# Output of a DFT surrogate for real and hypothetical materials (not calculations)

crystal; space group; case; functional; remark; (0/+) level relative to the valence band maximum [eV]
monoclinic LiCaLuMg3N4; P21/m, monoclinic; V_N defect; ML-DFT-HSE06; further charges may be stable; 3.01
orthorhombic Cu5Ge3Pb2O15; Pnma, orthorhombic; Mg_Cu defect; ML-r²SCAN with HSE06 band edges; further charges may be stable; 1.28
FeS3; P21/m; Fe vacancy; ML-DFT-HSE06; further charges may be stable; 0.27
rhombohedral NaSmTe2; R-3m, rhombohedral; Sm_Na defect; ML-r²SCAN+rVV10 with HSE06 band edges; "further charges may be stable; 4f levels left out"; 1.74
orthorhombic potassium metagallate (KGaO2); Pna21, orthorhombic; O_i defect; ML-DD-RSH-CAM; further charges may be stable; 2.40
tetragonal cadmium germanium phosphide (CdGeP2); I-42d, tetragonal; Gd_Cd defect; ML-DFT-HSE06; "further charges may be stable; 4f levels left out"; 1.62
triclinic C13H10O3; P-1, triclinic; O_C defect; ML-DD-RSH-CAM; further charges may be stable; 0.90
orthorhombic MgCd2S3; Imm2, orthorhombic; In_Cd defect; ML-DFT-HSE06; further charges may be stable; 2.78
orthorhombic Ga2Te2S; Imm2, orthorhombic; Te_i defect; ML-r²SCAN with HSE06 band edges; further charges may be stable; 0.58
triclinic Hf2ON2; P1, triclinic; C_N defect; ML-DFT-HSE06; further charges may be stable; 0.78
rhombohedral BaHf(BS3)2; R-3c, rhombohedral; S_i defect; ML-r²SCAN with HSE06 band edges; further charges may be stable; 0.52
orthorhombic Rb2GeP2; Ibam, orthorhombic; Rb_P defect; ML-DFT-HSE06; further charges may be stable; 0.66
rhombohedral magnesium thioaluminate (MgAl2S4); R-3m, rhombohedral; Mg_Al defect; ML-DD-RSH-CAM; further charges may be stable; 0.39
orthorhombic Co3VSe2S2; Cmm2, orthorhombic; P_S defect; ML-DFT-HSE06; further charges may be stable; 0.12
Ba2P2S6; P21/c; Br on S's site; ML-r²SCAN+rVV10 with HSE06 band edges; further charges may be stable; 2.14
triclinic LiBa2Si3O8(OH); P-1, triclinic; O_i defect; ML-r²SCAN with HSE06 band edges; further charges may be stable; 1.11